Machine-learning estimates, not calculations

Crystal; System; Theory; Remark; (0/+1) thermodynamic transition level above the valence band edge [eV]
ZB GaAs; interstitial vanadium atom adjacent to an interstitial Li atom; surrogate HSE; shallow levels aren't counted; 1.22